formula & symmetry & method & imaginary dielectric function ε_2 (interband only) at 2 eV \\
\hline
monoclinic Ga7Pd18Pt7Pb3 & Pm, monoclinic & ML-DFT (r2SCAN) & 22 \\